Surrogate-model predictions

diamond cubic Si in Fd-3m, complex of an extra, interstitial Na atom and interstitial Ni by ML-estimated HSE06 => complex binding energy with E_F at the conduction band's bottom 0.06 eV
monoclinic HfO2, nearest-neighbor pair of a Lu atom occupying a Hf site and Ag substituting for Hf by ML-HSE06 => fixed-charge binding energy (q = 0) 0.79 eV
zircon, ZrSiO4, first-neighbour pair formed by the Hf_Si substitutional defect and one Ge atom in place of a host Zr atom by ML-estimated HSE06 => binding energy (positive if they attract) (between neutral defects) 0.46 eV
4H-SiC, N_Si-P_Si complex by ML-estimated HSE06 => binding energy (positive if they attract) (between neutral defects) 1.56 eV